Estimated by a model fitted to DFT

{"compound": "zinc blende GaAs", "space_group": "F-43m, no. 216", "system": "complex formed by the Co interstitial and substitutional C on the As site", "method": "ML-HSE06", "pair binding energy for Fermi level in the middle of the gap (isolated defects minus complex) [eV]": 0.47}
{"compound": "zircon (ZrSiO4)", "system": "complex formed by the K interstitial and substitutional W on the Si site", "method": "ML-estimated HSE06", "remark": "shallow levels aren't counted", "charge-state transition level (-/2-) referenced to the VBM [eV]": 6.27}
{"compound": "beta-Ga2O3", "space_group": "C2/m, no. 12", "system": "complex formed by substitutional Re on the Ga site and substitutional Hf on the Ga site", "method": "estimated HSE06", "pair binding energy for Fermi level in the middle of the gap (isolated defects minus complex) [eV]": -0.66}
{"compound": "B1 MgO", "system": "complex formed by the C interstitial and substitutional Li on the Mg site", "method": "ML-estimated HSE06", "pair binding energy for (Li_Mg–C_i)²⁻ formed from Li_Mg⁻ + C_i⁻ (isolated defects minus complex) [eV]": -0.07}
{"compound": "ZrHfO4", "space_group": "Pc, no. 7", "system": "complex formed by substitutional Re on the Zr site and substitutional Ca on the Zr site, alloy with ordered site occupancy", "method": "ML-estimated HSE06", "remark": "shallow levels aren't counted", "charge-state transition level (0/-) referenced to the VBM [eV]": 3.14}
{"compound": "CaF2", "space_group": "Fm-3m, no. 225", "system": "complex formed by substitutional S on the F site and substitutional Na on the Ca site", "method": "estimated HSE06", "pair binding energy for (Na_Ca–S_F)³⁺ formed from Na_Ca⁰ + S_F³⁺ (isolated defects minus complex) [eV]": 2.5}
{"compound": "zinc-blende SiGe", "space_group": "F-43m", "system": "Au on Si's site next to Mg on Si's site, an ordered alloy", "method": "ML-estimated HSE06", "pair binding energy for (Au_Si–Mg_Si)³⁻ formed from Au_Si⁻ + Mg_Si²⁻ (isolated defects minus complex) [eV]": -0.29}
{"compound": "2H-WS2", "system": "complex formed by substitutional O on the S site and substitutional Fe on the W site", "method": "ML-predicted HSE06", "pair binding energy for (Fe_W–O_S)²⁻ formed from Fe_W²⁻ + O_S⁰ (isolated defects minus complex) [eV]": 0.05}